Machine-learning estimates, not calculations

Q: What does surrogate HSE06 give for the Be_Hf-Ca_Hf pair in monoclinic HfO2 [P21/c] (remark: shallow levels aren't counted)?
A: The energy of the 0/-1 transition above the valence band top is 1.3 eV.

Q: What does surrogate HSE06 give for the 1NN complex of one S atom in place of a host N atom with a vacancy on the N sublattice in wurtzite GaN [P63mc]?
A: The energy lowering upon pairing, S_N(+1) + v_N(+1) → S_N–v_N(+2) is -0.25 eV.

Q: What does estimated HSE06 give for a single Na atom replacing Al directly beside Ca occupying one Al site in wurtzite AlN [P63mc]?
A: The complex binding energy, Ca_Al(-1) + Na_Al(0) → Ca_Al–Na_Al(-1) is 0.42 eV.

Q: What does ML-HSE06 hybrid DFT give for interstitial vanadium diffusion in IGZO [P2/m] (ordered crystalline, q = +4)?
A: The migration barrier is 1.37 eV.

Task: estimate the ML-estimated HSE06 result for a complex of gallium substituting for aluminum and a phosphorus atom occupying an aluminum site in theta-Al2O3 [C2/m].
Answer: neutral-state association energy 0.07 eV

Q: What does estimated r2SCAN give for Si migration by the vacancy mechanism in ZrN [Fm-3m] (rock-salt, on N's site, paired with a vacancy of N)?
A: The kinetic barrier to long-range diffusion is 4.02 eV.

Task: estimate the ML-HSE06 result for a nearest-neighbor pair of interstitial Li and an As_Si substitution in 4H-SiC [P63mc].
Answer: Fermi-level-dependent binding energy at mid-gap -0.39 eV

Task: estimate the estimated HSE06 result for a Cu atom at an interstitial site beside Bi substituting for Si in diamond cubic Si [Fd-3m] (remark: shallow levels aren't counted).
Answer: CBM-referenced depth of ε(+1/0) 0.33 eV

Q: What does estimated HSE06 give for O at a N site beside Na at a Si site in β-Si3N4 [P63/m] (remark: shallow levels aren't counted)?
A: The -1/-2 level relative to the VBM is 1.78 eV.

Task: estimate the ML-predicted HSE06 result for the nearest-neighbour configuration of a single Zn atom replacing Hf and the Ca_Zr substitutional defect in HfZrO4 [Pc] (an ordered alloy) (remark: shallow levels aren't counted).
Answer: transition level above valence band (0/-1) 1.12 eV

Task: estimate the surrogate HSE06 result for the C_O-Li_Si complex in alpha-quartz SiO2.
Answer: association energy for C_O(+2) + Li_Si(0) → C_O–Li_Si(+2) 9.49 eV

Task: estimate the ML-estimated r2SCAN result for N(i) with charge -1 in ZrO2 [P21/c] (monoclinic).
Answer: rate-limiting migration barrier 1.96 eV

Q: What does ML-predicted r2SCAN give for Ga migration by the interstitial mechanism in AlAs [F-43m] (zinc-blende, charge +1)?
A: The migration barrier is 1.21 eV.

Q: What does ML-estimated HSE06 give for substitutional Zr on the B sublattice beside a S atom occupying a N site in BN [F-43m] (remark: shallow levels aren't counted)?
A: The +1/0 level relative to the VBM is 3.94 eV.

Q: What does surrogate HSE06 give for a Ga vacancy beside Ti replacing a Ga atom in 3C-GaP?
A: The binding energy (attraction positive) for Ti_Ga(0) + v_Ga(-3) → Ti_Ga–v_Ga(-3) is 0.29 eV.

Q: What does ML-estimated HSE06 give for a Si_O substitution next to interstitial Ni in monoclinic Ga2O3?
A: The binding energy of the complex formed via Si_O(0) + Ni_i(+2) → Si_O–Ni_i(+2) is 0.92 eV.